These calculated values have been blurred a little, so none is exact.

For the VBM of SnS relative to PtSe2 for PtSe2/SnS bilayer (remark: this method failed a lab check: barrier for holes), the approximate r2SCAN+rVV10 with HSE06 band edges value is about 0.54 eV.
For Mo0.75W0.25Se2 on PtSeS (remark: this method failed a lab check: barrier for holes), we find the approximate r2SCAN+rVV10 with HSE06 band edges VBM of PtSeS relative to Mo0.75W0.25Se2 to be about -1.04 eV.
Modelling TeO2 on SnS2 (remark: this method failed a lab check: barrier for holes) with approximate r2SCAN+rVV10 with HSE06 band edges, one finds that the VBM of SnS2 relative to TeO2 is about -0.64 eV.
The VBM of BiOI relative to PbI2 that approximate r2SCAN+rVV10 with HSE06 band edges assigns to PbI2/BiOI bilayer (remark: this method failed a lab check: barrier for holes) is -0.7 eV.
Within approximate r2SCAN+rVV10 with HSE06 band edges, the VBM of PtSeTe relative to BN for BN/PtSeTe bilayer (remark: this method failed a lab check: barrier for holes) comes to 2.23 eV.
The entry for CdCl2 on Sb2Te2Se (remark: this method failed a lab check: barrier for holes) records the approximate r2SCAN+rVV10 with HSE06 band edges VBM of Sb2Te2Se relative to CdCl2 as 3.4 eV.
Approximate r2SCAN+rVV10 with HSE06 band edges puts the VBM of HfS3 relative to PbO for PbO/HfS3 bilayer (remark: this method failed a lab check: barrier for holes) at -1.04 eV.
Turning to Mo0.5W0.5S2 on MoTeSe (remark: this method failed a lab check: barrier for holes), the approximate r2SCAN+rVV10 with HSE06 band edges VBM of MoTeSe relative to Mo0.5W0.5S2 amounts to 0.1 eV.
Estimated VBM of MoO3 relative to LaOBr for LaOBr/MoO3 bilayer (remark: this method failed a lab check: barrier for holes) (approximate r2SCAN+rVV10 with HSE06 band edges): -1.7 eV.
What does approximate r2SCAN+rVV10 with HSE06 band edges give for the VBM of phosphorene relative to ZnPS3 of ZnPS3/phosphorene bilayer (remark: this method failed a lab check: barrier for holes)? 1.66 eV.
Note that the approximate r2SCAN+rVV10 with HSE06 band edges VBM of ZrS2 relative to Mo0.25W0.75Te2 for Mo0.25W0.75Te2 on ZrS2 (remark: unreliable, as it has next to no gap; this method failed a lab check: barrier for holes) is about -1.51 eV.
The entry for PtS2 on HfS2 (remark: this method failed a lab check: barrier for holes) records the approximate r2SCAN+rVV10 with HSE06 band edges VBM of HfS2 relative to PtS2 as about 0.02 eV.
